Estimates from a network trained on simulations for materials that may not exist

Calculations on Ge20F20Te4Sn (I-4, no. 82) with ML-r2SCAN+rVV10 shifted to the HSE06 gap yield a birefringence in the long-wavelength limit of 0.11.